ML estimates for materials that may not exist (not simulated directly):

Calculations on the neutral V_Mn defect in Mn6Fe2Co (P2_1/m) (in the manganese-rich limit) with ML-r2SCAN meta-GGA yield a formation energy of 1.56 eV.
Calculations on B49Si29O22 glass (2.492 g/cm3) with ML-r²SCAN+rVV10 (remark: a learned potential made the glass) yield a Young's modulus of 176 GPa.